| crystal | space group | theory | Pugh's ductility index (B/G) |
|---|---|---|---|
| trigonal Ca2MnZn2Pt2 | #164 | ML-r2SCAN meta-GGA | 2.5 |
| RbHTeOF4 | P21 | ML-r2SCAN meta-GGA | 2.2 |
| orthorhombic Y4MnCu2AsS7 | #74 | ML-r²SCAN+rVV10 | 2.0 |
| apatite-type Sr5V3O12Br | - | ML-r2SCAN meta-GGA | 2.0 |
| LaCdAuAl5 | Imm2 | ML-r2SCAN meta-GGA | 2.0 |
| Y3TePt4 | I-42m | ML-r2SCAN meta-GGA | 3.4 |
| trigonal Ag3Zn2In | #164 | ML-r2SCAN meta-GGA | 5.0 |
| trigonal KCoSb3(CN)6 | #149 | ML-r2SCAN meta-GGA | 2.3 |